Estimated by a model fitted to DFT

We ran ML-predicted HSE06 on a nearest-neighbor pair of Y substituting for Zn and Nb on the Zn site in wurtzite ZnO and found that its complex binding energy for total charge +4 is -1.23 eV.
We ran surrogate HSE06 on Si on N's site next to interstitial H in wurtzite GaN (space group P63mc) and found that its stabilization energy of the pair in Si_N(-1) + H_i(+1) → Si_N–H_i(0) is 1.37 eV.